# Surrogate-model predictions for materials that may not exist (not calculations)

Calculations on the Si₀.₉Sc₀.₁O₁.₉₅/4H-SiC insulator-semiconductor interface with ML-r2SCAN with hybrid band edges (remark: a learned potential made the glass; this method failed a lab check) yield a conduction-band offset ΔEc (Si₀.₉Sc₀.₁O₁.₉₅ relative to 4H-SiC) of 2.9 eV.

With ML-r2SCAN with hybrid band edges, we obtain for the P₀.₉Be₀.₁O₂.₃₅/ML WSe₂ insulator-semiconductor interface (remark: a learned potential made the glass; this method failed a lab check) a conduction-band offset ΔEc (P₀.₉Be₀.₁O₂.₃₅ relative to WSe₂) of 1.9 eV.

With ML-r2SCAN with hybrid band edges, we obtain for the Be₀.₅Al₀.₅O₁.₅N₀.₁₇/Si insulator-semiconductor interface (remark: a learned potential made the glass; this method failed a lab check) a conduction-band offset ΔEc (Be₀.₅Al₀.₅O₁.₅N₀.₁₇ relative to Si) of 1.8 eV.

Calculations on the Hf₀.₉Ho₀.₁O₁.₉₅/Ge insulator-semiconductor interface with ML-r2SCAN with hybrid band edges, after melting in r2SCAN (remark: this method failed a lab check; 4f levels left out) yield a conduction-band offset ΔEc (Hf₀.₉Ho₀.₁O₁.₉₅ relative to Ge) of 2.7 eV.

With ML-r2SCAN with hybrid band edges, we obtain for amorphous Be0.8Ga0.2O1.1 on monolayer MoS2 (remark: a learned potential made the glass; this method failed a lab check) a conduction-band offset ΔEc (Be₀.₈Ga₀.₂O₁.₁ relative to MoS₂) of 2.6 eV.

With ML-r2SCAN with hybrid band edges, we obtain for the Hf₀.₈P₀.₂O₁.₈N₀.₂/4H-SiC insulator-semiconductor interface (remark: a learned potential made the glass; this method failed a lab check) a conduction-band offset ΔEc (Hf₀.₈P₀.₂O₁.₈N₀.₂ relative to 4H-SiC) of 1.2 eV.

Calculations on amorphous Al2O3 on GaSb with ML-r2SCAN with hybrid band edges (remark: a learned potential made the glass; this method failed a lab check) yield a conduction-band offset ΔEc (Al₂O₃ relative to GaSb) of 2.3 eV.

With ML-r2SCAN with hybrid band edges, we obtain for the Sc₀.₅Ta₀.₅O₁.₂₂N₀.₅₂/GaN insulator-semiconductor interface (remark: a learned potential made the glass; this method failed a lab check) a conduction-band offset ΔEc (Sc₀.₅Ta₀.₅O₁.₂₂N₀.₅₂ relative to GaN) of 0.8 eV.

With ML-r2SCAN with hybrid band edges, we obtain for the Sn₀.₆Al₀.₄O₁.₈/InGaAs₂ insulator-semiconductor interface (remark: a learned potential made the glass; this method failed a lab check) a conduction-band offset ΔEc (Sn₀.₆Al₀.₄O₁.₈ relative to InGaAs₂) of 0.3 eV.

Calculations on the ZrMgO₃/GaN insulator-semiconductor interface with ML-r2SCAN with hybrid band edges (remark: a learned potential made the glass; this method failed a lab check) yield a conduction-band offset ΔEc (ZrMgO₃ relative to GaN) of 1.5 eV.

Calculations on the Si₀.₇Mg₀.₃O₁.₇/Ga₂AsP insulator-semiconductor interface with ML-r2SCAN with hybrid band edges (remark: a learned potential made the glass; this method failed a lab check) yield a conduction-band offset ΔEc (Si₀.₇Mg₀.₃O₁.₇ relative to Ga₂AsP) of 2.9 eV.

With ML-r2SCAN with hybrid band edges, we obtain for amorphous Sr0.6Tb0.4O1.2 on 4H-SiC (remark: a learned potential made the glass; this method failed a lab check; 4f levels left out) a conduction-band offset ΔEc (Sr₀.₆Tb₀.₄O₁.₂ relative to 4H-SiC) of -0.5 eV.

Calculations on the Ta₀.₉Be₀.₁O₂.₀₁N₀.₂₂/GaSb insulator-semiconductor interface with ML-r2SCAN with hybrid band edges (remark: a learned potential made the glass; this method failed a lab check) yield a conduction-band offset ΔEc (Ta₀.₉Be₀.₁O₂.₀₁N₀.₂₂ relative to GaSb) of 1.2 eV.

Calculations on amorphous Sm0.8Sc0.2O1.5 on 4H-SiC with ML-r2SCAN with hybrid band edges (remark: a learned potential made the glass; this method failed a lab check; 4f levels left out) yield a conduction-band offset ΔEc (Sm₀.₈Sc₀.₂O₁.₅ relative to 4H-SiC) of -0.2 eV.

With ML-r2SCAN with hybrid band edges, we obtain for amorphous Ba0.5Zn0.5O0.73N0.18 on SiGe (remark: a learned potential made the glass; this method failed a lab check) a conduction-band offset ΔEc (Ba₀.₅Zn₀.₅O₀.₇₃N₀.₁₈ relative to SiGe) of 0.6 eV.

Calculations on amorphous In0.6Nd0.4O1.5 on monolayer WS2 with ML-r2SCAN with hybrid band edges (remark: a learned potential made the glass; this method failed a lab check; 4f levels left out) yield a conduction-band offset ΔEc (In₀.₆Nd₀.₄O₁.₅ relative to WS₂) of 0.7 eV.

Calculations on the Hf₀.₈Al₀.₂O₁.₉/GaSb insulator-semiconductor interface with ML-r2SCAN with hybrid band edges (remark: a learned potential made the glass; this method failed a lab check) yield a conduction-band offset ΔEc (Hf₀.₈Al₀.₂O₁.₉ relative to GaSb) of 2.4 eV.

With ML-r2SCAN with hybrid band edges, we obtain for the Al₀.₈La₀.₂O₁.₅/GaP insulator-semiconductor interface (remark: a learned potential made the glass; this method failed a lab check) a conduction-band offset ΔEc (Al₀.₈La₀.₂O₁.₅ relative to GaP) of 1.8 eV.

With ML-r2SCAN with hybrid band edges, we obtain for the La₀.₇B₀.₃O₁.₅/SiGe insulator-semiconductor interface (remark: a learned potential made the glass; this method failed a lab check) a conduction-band offset ΔEc (La₀.₇B₀.₃O₁.₅ relative to SiGe) of 2.6 eV.

Calculations on the Ga₀.₈Si₀.₂O₁.₁₆N₀.₂₉/4H-SiC insulator-semiconductor interface with ML-r2SCAN with hybrid band edges (remark: a learned potential made the glass; this method failed a lab check) yield a conduction-band offset ΔEc (Ga₀.₈Si₀.₂O₁.₁₆N₀.₂₉ relative to 4H-SiC) of -0.6 eV.

Calculations on the Hf₀.₉Al₀.₁O₁.₉₅/InP insulator-semiconductor interface with ML-r2SCAN with hybrid band edges (remark: a learned potential made the glass; this method failed a lab check) yield a conduction-band offset ΔEc (Hf₀.₉Al₀.₁O₁.₉₅ relative to InP) of 2.7 eV.

With ML-r2SCAN with hybrid band edges, we obtain for the Ti₀.₉Sm₀.₁O₁.₉₅/GaN insulator-semiconductor interface (remark: a learned potential made the glass; this method failed a lab check; 4f levels left out) a conduction-band offset ΔEc (Ti₀.₉Sm₀.₁O₁.₉₅ relative to GaN) of 0.7 eV.

Calculations on amorphous Nd0.6Ta0.4O1.9 on 4H-SiC with ML-r2SCAN with hybrid band edges (remark: a learned potential made the glass; this method failed a lab check; 4f levels left out) yield a conduction-band offset ΔEc (Nd₀.₆Ta₀.₄O₁.₉ relative to 4H-SiC) of 0.3 eV.

With ML-r2SCAN with hybrid band edges, we obtain for amorphous Si0.7Ta0.3O2.15 on 4H-SiC (remark: a learned potential made the glass; this method failed a lab check) a conduction-band offset ΔEc (Si₀.₇Ta₀.₃O₂.₁₅ relative to 4H-SiC) of 1.5 eV.